ML-r2SCAN meta-GGA gives CaZrAl4Ge6N14 (I-42d) a conduction-band effective mass of 0.35 m_0.
ML-r2SCAN meta-GGA predicts that Ba3Na4LiRuS8 (Ibam) has a conduction-band effective mass of 5.9 m_0.
ML-r²SCAN+rVV10 predicts that CsNa₂BiCl₆ (R3, No. 146) has a conduction-band effective mass of 2.39 m_0.
ML-r²SCAN+rVV10 gives W₃MoTe₂Se₆ (P6̄m2, No. 187) a conduction-band effective mass of 0.58 m_0.
ML-r²SCAN+U gives CaV2O4 (Pmc21) a conduction-band effective mass of 11.5 m_0.
ML-r²SCAN+U+rVV10 gives RbMgVBr₆ (C2/c, No. 15) a conduction-band effective mass of 13.9 m_0.
ML-r2SCAN meta-GGA gives RbMgBO₃ (P2₁3, No. 198) a conduction-band effective mass of 0.49 m_0.
ML-r2SCAN meta-GGA predicts that Y₅LuN₆ (C2/m, No. 12) has a conduction-band effective mass of 0.219 m_0.